These calculated values have been blurred a little, so none is exact.

Question: For a C-for-Al substitution complexed with a La-for-Al substitution (CAl–LaAl) in alpha-Al2O3 (R-3c), what is the transition level below conduction band (+2/+1) in approximate HSE06? Answer: 7.32 eV.
Density functional theory with approximate HSE06 puts the transition level below conduction band (-2/-3) for a Ge-for-Al substitution complexed with a Zr-for-Al substitution (GeAl–ZrAl) in corundum (Al2O3) (remark: some electrons of Ge_Al–Zr_Al(-3) may be the host's own) at 0.01 eV.
The entry for Si on Hf's site next to Si on Hf's site in HfSiO4 (I41/amd) records the approximate HSE06 transition level below conduction band (+2/+1) as 6.76 eV.
The approximate HSE06 data give the transition level below conduction band (+5/+3) for a Mg-for-Hf substitution complexed with a N-for-O substitution (MgHf–NO) in polar orthorhombic HfO2 (Pca21) (remark: the host may rearrange around Mg_Hf–N_O(+5); Mg_Hf–N_O(+5) may not be converged) as 5.7 eV.
According to approximate HSE06, the transition level below conduction band (+1/0) for a B-for-C substitution complexed with a B-for-Si substitution (BC–BSi) in 3C-SiC equals about 2.5 eV.
The approximate HSE06 data give the transition level below conduction band (+1/0) for a B-for-Si substitution complexed with H at an interstitial site (B(Si)–H(i)) in orthorhombic Si2N2O (Cmc21) as 6.19 eV.
Turning to a P-for-Si substitution (PSi) in alpha-quartz SiO2, the approximate HSE06 transition level below conduction band (+1/-1) amounts to 1.11 eV.
Within the approximate HSE06 approximation, the transition level below conduction band (+2/+1) for an O interstitial complexed with an O interstitial (O(i)–O(i)) in monoclinic HfO2 (P21/c) takes the value 4.68 eV.
Within the approximate HSE06 approximation, the transition level below conduction band (0/-1) for an Al substitutional complexed with an Au substitutional (AlSi–AuSi) in Si takes the value about 0.4 eV.
With exchange and correlation described by approximate HSE06, the transition level below conduction band (+1/-1) for a Si-for-Hf substitution complexed with H at an interstitial site (Si(Hf)–H(i)) in monoclinic hafnium zirconium oxide HfZrO4 (Pc, ordered mixed crystal) is 2.0 eV.
Evaluating the transition level below conduction band (+3/+2) for a C-for-O substitution complexed with a Si-for-Al substitution (CO–SiAl) in α-Al2O3 with approximate HSE06 gives 5.74 eV.
The approximate HSE06 prediction for the transition level below conduction band (0/-1) of a Ga-for-Si substitution complexed with a Sc-for-Si substitution (GaSi–ScSi) in 4H-SiC is about 2.83 eV.
For a Ca-for-Al substitution (CaAl) in aluminum nitride AlN, the transition level below conduction band (0/-1) at the approximate HSE06 level of theory is 4.52 eV.
For reference, the approximate HSE06 transition level below conduction band (+2/0) for a F-for-O substitution complexed with H at an interstitial site (F(O)–H(i)) in beta-Ga2O3 is about 0.5 eV.
Our approximate HSE06 estimate of the transition level below conduction band (-1/-3) for a Sn-for-Hf substitution complexed with Cu at an interstitial site (Sn(Hf)–Cu(i)) in m-HfO2 (remark: some electrons of Sn_Hf–Cu_i(-3) may be the host's own; the host may rearrange around Sn_Hf–Cu_i(-3)) is 0.0 eV.
Based on approximate HSE06, the transition level below conduction band (-1/-2) for a Be substitutional complexed with a Be substitutional (BeC–BeC) in cubic diamond (C) is estimated at about 3.85 eV.
